Estimates for ideal, clean interfaces

ML-estimated r2SCAN+rVV10 run on Pnnm PtGe2(010) on F-43m InAs(100) (remark: this method failed a lab check: work of separation) finished: interface separation energy = 1.02 J m⁻²
ML-estimated r2SCAN+rVV10 run on Nb2AlC(10-10) (P6_3/mmc)/NbIr3(110) (Pm-3m) interface finished: interface separation energy = 3.44 J m⁻²